ML estimates (not simulated directly)

crystal, symmetry, theory, electronic permittivity
F₆In₂Sn, P3̄m1, ML-HSE06 hybrid DFT, 3.3
Ca2Ti5Zn3O15, P4mm, ML-HSE06 hybrid DFT, 4.4